Estimates, from a fitted model

Table. ML-estimated bandgap [electron volts].
Fe<sub>5</sub>S<sub>8</sub>Te: 0.75
Li<sub>2</sub>S<sub>3</sub>Zr: 2.57
NaLa<sub>0.85</sub>Lu<sub>0.15</sub>TiO<sub>4</sub>: 3.99
NiP3O9: 5.36
Cs3Mo2ClO7: 4.17
Pr5As2S9Cl3 [Pbcm]: 2.50
Pr<sub>0.2</sub>Ce<sub>1.8</sub>Br<sub>3</sub>N: 2.83
F<sub>2</sub>NaSe<sub>6</sub>Y: 1.71